Surrogate-model predictions

fcc Rh(100)/tetragonal Nb3Si2(100) interface
functional: ML-predicted r2SCAN+rVV10
work of separation: 5.5 J/m²

cubic TaN(100)/cubic BAs(100) interface
functional: ML-predicted r2SCAN+rVV10
remark: this method failed a lab check: work of separation
work of separation: 2.1 J/m²

Fm-3m Ag(110) on Pm-3m TmTl(100)
functional: ML-predicted r2SCAN+rVV10
work of separation: 2.4 J/m²

cubic ScPtSb(100)/tetragonal MgF2(110) interface
functional: ML-predicted r2SCAN+rVV10
work of separation: 0.8 J/m²